Surrogate-model predictions for materials that may not exist (not calculations)

We ran ML-r²SCAN on BaHf2O4 (P42/mmc) and found that its plasmonic quality −ε1/ε2 at 633 nm is 0.05. When Sr2Y3Sc30Ga10 (Pmc21) is calculated with ML-r²SCAN, the plasmonic quality −ε1/ε2 at 633 nm is 0.12. We ran ML-r²SCAN on orthorhombic AlBa (No. 55) and found that its plasmonic quality −ε1/ε2 at 633 nm is 0.04. We ran ML-r²SCAN on trigonal Ga2Fe2PdLa (No. 164) and found that its plasmonic quality −ε1/ε2 at 633 nm is 0.21.